A fitted model's guesses for materials that may not exist (not first-principles results):

rhombohedral O₆SnTa₂ (R3m) | ML-HSE06 | predicted band gap 3.61 eV
Fm-3m SrF2(110) on Immm Rb2PtS2(011), fit 3 | ML-r2SCAN+rVV10 with HSE06 band edges | valence offset (film less substrate) -5.22 eV